Approximate values from a learned model (not first-principles results).

ML-DFT (r2SCAN) run on Ca₂ZnAs₂ in Cmc2₁ finished: mean electron mass = 0.32 m_e
ML-r2SCAN+rVV10 run on CaGeAs₂ in I4̄2d finished: mean electron mass = 0.49 m_e